Surrogate-model predictions

monoclinic HfO₂, K incorporated on the Hf sublattice adjacent to a H interstitial / estimated HSE06 / Eb (isolated defects minus complex) for Fermi level at the conduction band minimum: -0.06 eV
zincblende ZnS (space group No. 216), Al incorporated on the Zn sublattice adjacent to C incorporated on the Zn sublattice / ML-HSE06 / Eb (isolated defects minus complex) for (Al_{Zn}–C_{Zn})⁺³ formed from Al_{Zn}⁺¹ + C_{Zn}⁺²: -0.6 eV
monoclinic Ga₂O₃, Cl incorporated on the O sublattice adjacent to a Be interstitial / ML-estimated HSE06 (remark: shallow levels aren't counted) / ε(+3/+1) − Ev: 3.67 eV
zincblende GaP (space group No. 216), Fe incorporated on the Ga sublattice adjacent to a Co interstitial / ML-HSE06 / Eb (isolated defects minus complex) for (Fe_{Ga}–Coᵢ)⁺¹ formed from Fe_{Ga}⁰ + Coᵢ⁺¹: 0.28 eV
ordered Hf₀.₅Zr₀.₅O₂ (space group No. 7), Ge incorporated on the Hf sublattice adjacent to Si incorporated on the Hf sublattice, ordered alloy / estimated HSE06 / Eb (isolated defects minus complex) for (Ge_{Hf}–Si_{Hf})⁻² formed from Ge_{Hf}⁻² + Si_{Hf}⁰: 0.69 eV
wurtzite ZnO (space group P63mc), La on Zn's site next to interstitial F / surrogate HSE06 (remark: shallow levels aren't counted) / ε(+1/0) − Ev: 0.12 eV
theta-Al2O3 (space group C2/m), Si on Al's site next to interstitial N / ML-predicted HSE06 / Eb (isolated defects minus complex) for (Si_{Al}–Nᵢ)⁺² formed from Si_{Al}⁺¹ + Nᵢ⁺¹: -0.58 eV
wurtzite BeO, B incorporated on the Be sublattice adjacent to Zr incorporated on the Be sublattice / ML-predicted HSE06 (remark: shallow levels aren't counted) / ε(+3/+2) − Ev: 5.12 eV
BN (space group F-43m), Ga on B's site next to interstitial Cr / estimated HSE06 (remark: shallow levels aren't counted) / ε(+1/0) − Ev: 3.79 eV
diamond-cubic Ge (space group Fd-3m), Zn on Ge's site next to interstitial Mn / ML-predicted HSE06 / Eb (isolated defects minus complex) for (Zn_{Ge}–Mnᵢ)⁰ formed from Zn_{Ge}⁻² + Mnᵢ⁺²: 1.46 eV
Si (space group No. 227), diffusion of Si-site Cr via Si vacancies, diamond-cubic, q = -1 / surrogate HSE06 / migration barrier: 1.55 eV
sinoite (Si₂N₂O), missing O atom adjacent to a K interstitial / ML-HSE06 (remark: shallow levels aren't counted) / ε(+1/0) − Ev: 4.14 eV
rutile SnO₂ (space group No. 136), Cd incorporated on the Sn sublattice adjacent to Na incorporated on the Sn sublattice / ML-HSE06 / Eb (isolated defects minus complex) for (Cd_{Sn}–Na_{Sn})⁻⁴ formed from Cd_{Sn}⁻² + Na_{Sn}⁻²: -0.97 eV
zincblende GaAs, Al incorporated on the Ga sublattice adjacent to Te incorporated on the As sublattice / ML-predicted HSE06 / Eb (isolated defects minus complex) for (Al_{Ga}–Te_{As})⁺¹ formed from Al_{Ga}⁰ + Te_{As}⁺¹: -0.01 eV
ceria (CeO₂) (space group No. 225), C incorporated on the O sublattice adjacent to a Fe interstitial / surrogate HSE06 (remark: shallow levels aren't counted) / Ec − ε(+1/0): 1.03 eV
InGaZnO₄ (space group No. 10), P incorporated on the O sublattice adjacent to Si incorporated on the Ga sublattice, ordered alloy / ML-estimated HSE06 / Eb (isolated defects minus complex) for (P_{O}–Si_{Ga})⁺² formed from P_{O}⁺¹ + Si_{Ga}⁺¹: -0.12 eV